Estimated by a model fitted to DFT

a film of antiperovskite Ti$_3$InN(111) on cubic cobalt disilicide (111) was studied in ML-estimated r²SCAN+rVV10, where its W$_{sep}$ equals 3.58 J m-2.
a film of CrB-type nickel monoboride (010) on pyrochlore bismuth ruthenate (100) was studied in ML-estimated r²SCAN+rVV10, where its W$_{sep}$ equals 1.2 J m-2.
Within ML-estimated r²SCAN+rVV10, Cmcm YGe3(010) on Cmcm CrB(010) is found to have a W$_{sep}$ of 4.11 J m-2.
a film of tantalum nitride (10$\bar{1}$0) (P$\bar{6}$m2) on B2 ErMg(100) was studied in ML-estimated r²SCAN+rVV10, where its W$_{sep}$ equals 3.29 J m-2.
Within ML-estimated r²SCAN+rVV10, a film of hexagonal technetium(0001) on orthorhombic BaPd(010) is found to have a W$_{sep}$ of 1.92 J m-2.
Within ML-estimated r²SCAN+rVV10, Ia-3 La2O3(110) on P21/c LaTaO4(100) is found to have a W$_{sep}$ of 2.06 J m-2.
Within ML-estimated r²SCAN+rVV10, P-6m2 MoP(10-10) on Fm-3m SrTe(100) (remark: this method failed a lab check: work of separation) is found to have a W$_{sep}$ of 0.73 J m-2.
Within ML-estimated r²SCAN+rVV10, a film of orthorhombic Nb$_2$B$_3$(111) on tetragonal titanium aluminide (001) is found to have a W$_{sep}$ of 4.28 J m-2.
Within ML-estimated r²SCAN+rVV10, a film of hexagonal Ta$_4$AlC$_3$(0001) on trigonal hafnium disulfide (0001) (remark: this method failed a lab check: work of separation) is found to have a W$_{sep}$ of 1.72 J m-2.
a film of fcc palladium(110) on cubic potassium hexachloropalladate(IV) (110) was studied in ML-estimated r²SCAN+rVV10 (remark: this method failed a lab check: work of separation), where its W$_{sep}$ equals 1.47 J m-2.
Within ML-estimated r²SCAN+rVV10, a film of monoclinic strontium metaniobate (101) on cubic boron arsenide (111)B is found to have a W$_{sep}$ of 0.86 J m-2.
Within ML-estimated r²SCAN+rVV10, a film of fcc nickel(111) on cubic trimolybdenum silicide (110) is found to have a W$_{sep}$ of 4.25 J m-2.
Within ML-estimated r²SCAN+rVV10, a film of tetragonal Cu$_2$ZnSiTe$_4$(001) on rhombohedral RbTmO$_2$(0001) is found to have a W$_{sep}$ of 0.29 J m-2.
Within ML-estimated r²SCAN+rVV10, P4/nmm TaMoN(001) on Fm-3m NaF(100) (remark: this method failed a lab check: work of separation) is found to have a W$_{sep}$ of 1.62 J m-2.
a film of α-MoGe$_2$(001) on tetragonal tantalum arsenide (101) was studied in ML-estimated r²SCAN+rVV10, where its W$_{sep}$ equals 3.65 J m-2.
Within ML-estimated r²SCAN+rVV10, a film of delafossite PtCoO$_2$(0001) on cubic thorium mononitride (100) is found to have a W$_{sep}$ of 5.2 J m-2.
a film of rock-salt magnesium oxide (100) on orthorhombic OsAs$_2$(101) was studied in ML-estimated r²SCAN+rVV10, where its W$_{sep}$ equals 0.66 J m-2.
Within ML-estimated r²SCAN+rVV10, a film of antiperovskite Ti$_3$InN(111) on trigonal Ti$_3$O(0001) is found to have a W$_{sep}$ of 4.88 J m-2.
Within ML-estimated r²SCAN+rVV10, a film of cubic rubidium calcium fluoride (110) on monoclinic PbTi$_3$O$_7$(100) is found to have a W$_{sep}$ of 0.62 J m-2.
Within ML-estimated r²SCAN+rVV10, a film of tetragonal BaNb$_4$O$_6$(100) on tetragonal yttrium disilicide (001) is found to have a W$_{sep}$ of 2.19 J m-2.
Within ML-estimated r²SCAN+rVV10, rock salt-structured potassium chloride (001) covered by chromium(110) (remark: this method failed a lab check: a work of adhesion's change between two substrates) is found to have a W$_{sep}$ of 0.5 J m-2.
Pnma Ni3B(010) on P4/mmm BaNb7O9(001) was studied in ML-estimated r²SCAN+rVV10, where its W$_{sep}$ equals 2.16 J m-2.
a film of fcc platinum(111) on AlB2-type yttrium disilicide (10$\bar{1}$0) was studied in ML-estimated r²SCAN+rVV10, where its W$_{sep}$ equals 4.07 J m-2.
Within ML-estimated r²SCAN+rVV10, a film of orthorhombic Pd$_7$Se$_4$(110) on hexagonal titanium diboride (0001) is found to have a W$_{sep}$ of 4.69 J m-2.